Approximate values: calculated results with some random noise added.

What does approximate HSE06 hybrid DFT give for the pair binding energy for neutral pair from neutral constituents (energy released on pairing) of Ge on Si's site next to interstitial F in diamond cubic Si (Fd-3m)? about 0.21 eV.
The approximate r2SCAN meta-GGA GB segregation energy E_seg per defect for a Σ3(111) grain boundary in Co with N in hole 1, in a 2-fold cell is -0.20 eV.
The charge-state transition level (+3/+2) referenced to the VBM for N on O's site next to a vacancy of Al in theta-Al2O3 (C2/m) (remark: N_O–v_Al(+2) can rearrange into a lower defect; N_O–v_Al can rearrange into a lower defect), according to approximate HSE06 hybrid DFT, is 1.8 eV.
Our approximate r2SCAN meta-GGA estimate of the energy of the highest-lying transition state in which the impurity atom moves for vacancy-mediated fluorine diffusion on the oxygen sublattice in θ-aluminum oxide (triply positive) (remark: The guest and the vacancy have formal charges of one sign, so they may repel, and be kept together only by the definition) is about 2.45 eV.
Q: What is the approximate r2SCAN+rVV10 separation work for the TiC(001)/Cu(111) interface? A: about 2.77 J/m².
Note that the approximate r2SCAN meta-GGA E_rel (lowest found at r = 4.36 Å, q = 0, zero at the nearest pair) for the C_Si–C_Si complex in 3C-silicon carbide (F4̄3m, No. 216) is about 0.20 eV.
Our approximate r2SCAN meta-GGA estimate of the charge-state transition level (+1/-1) referenced to the VBM for the Hᵢ–Oᵢ complex in alpha-aluminum oxide (R3̄c, No. 167) is about 2.6 eV.
Approximate HSE06 hybrid DFT puts the migration barrier Em in the [0 0 1] direction for W migration by the interstitial mechanism in ZrSiO4 (I41/amd, zircon-type, charge +6) at about 1.2 eV.
In approximate HSE06 hybrid DFT, the pair binding energy for P_Si⁺¹ + Va_O⁰ ⇌ (P_Si–Va_O)⁺¹ (energy released on pairing) associated with P on Si's site next to a vacancy of O in HfSiO4 (I41/amd) is about 0.2 eV.
The value we adopt for the approximate r2SCAN+rVV10 ideal work of separation (W_sep) of Pnma Sb2Se3(100) on Pnma CaZrO3(001) is about 0.73 J/m².
If approximate r2SCAN meta-GGA is used for the MoTa/SiO₂ interface (remark: a learned potential made the glass), the resulting unrelaxed work of separation is 1.80 J/m².
Note that the approximate HSE06 hybrid DFT charge-state transition level (-1/-2) under the CBM for the Au_Si–Liᵢ complex in silicon (Si) is about -0.3 eV.
For the Ec(SnS₂) - Ec(CdI₂) of a vertical SnS₂/CdI₂ heterostructure of monolayers, approximate r2SCAN+rVV10 with HSE06 band edges yields -1.36 eV.
We consider O in place of N at the interface of In0.25Ga0.75N on GaN(0001) (0.95×10¹⁴ per cm²), for which the approximate r2SCAN meta-GGA ΔE_seg (GaN bulk → interface) is about -0.5 eV.
